These calculated values have been blurred a little, so none is exact

approximate HSE06 predicts that a complex of substitutional Hf on the Al sublattice and a vacancy on the O site in α-Al2O3 has a fixed-charge binding energy for Hf_Al(+1) + v_O(+1) → Hf_Al–v_O(+2) of -0.19 eV.